Approximate values from a learned model for real and hypothetical materials.

When NiPdS₂ (C2/m, #12) is calculated with ML-r²SCAN, the DOS at the Fermi level is 0.117 per eV per atom. We ran ML-r²SCAN on Sc₂VB₄MoC₄ (P6/mmm, #191) and found that its DOS at the Fermi level is 0.241 per eV per atom.